ML estimates for real and hypothetical materials:

Calculations on GaAs/In0.375Al0.625P on In0.25Al0.75As(001) with ML-HSE06+SOC yield a predicted bandgap of GaAs of 1.0 eV.
With ML-HSE06+SOC, we obtain for In0.25Al0.5625Ga0.1875As/In0.4375Al0.4375Ga0.125P on GaAs(001) a predicted bandgap of In0.25Al0.5625Ga0.1875As of 1.8 eV.
With ML-HSE06+SOC, we obtain for the junction between SiGe (Ge content 93.75%) and In0.125Ga0.875As0.875Sb0.125 on a (110) GaAs substrate a predicted bandgap of Si0.0625Ge0.9375 of 0.7 eV.
With ML-HSE06+SOC, we obtain for the junction between In0.3125Al0.6875As0.375Sb0.625 and In0.5Al0.25Ga0.25As0.5625Sb0.4375 on a (001) GaSb substrate a predicted bandgap of In0.3125Al0.6875As0.375Sb0.625 of 1.3 eV.
Calculations on the junction between In0.3125Al0.6875As0.6875P0.3125 and AlGaAs (Al content 87.5%) on a (001) GaAs0.1875P0.8125 substrate with ML-HSE06+SOC yield a predicted bandgap of In0.3125Al0.6875As0.6875P0.3125 of 1.5 eV.
With ML-HSE06+SOC, we obtain for the junction between AlGaP (Al content 68.75%) and AlInSb (Al content 87.5%) on a (001) GaAs substrate a predicted bandgap of Al0.6875Ga0.3125P of 1.9 eV.
With ML-HSE06+SOC, we obtain for GaAs0.9375Sb0.0625/AlAs on GaAs0.6875Sb0.3125(001) a predicted bandgap of GaAs0.9375Sb0.0625 of 0.8 eV.
Calculations on the junction between GaAsSb (Sb content 18.75%) and Al0.25Ga0.75As0.625Sb0.375 on a (001) InP substrate with ML-HSE06+SOC yield a predicted bandgap of GaAs0.8125Sb0.1875 of 0.6 eV.